Estimated by a model fitted to DFT

Formula & Theory & Remark & W$_{sep}$ [J/m^2] \\
\hline
cubic ScNiSb(100) with a cubic InP(110) overlayer & surrogate r2SCAN+rVV10 & - & 1.4 \\
Fm-3m Pd(110) on C2/m GaTe(20-1) & surrogate r2SCAN+rVV10 & this method failed a lab check: work of separation & 1.5 \\
Fd-3m Bi2Ru2O7(111) on R-3 BaSnF6(11-20) & surrogate r2SCAN+rVV10 & this method failed a lab check: work of separation & 0.7 \\
tetragonal Ca$_{4}$As$_{2}$O(001) with a cubic PbTe(110) overlayer & surrogate r2SCAN+rVV10 & - & 0.6 \\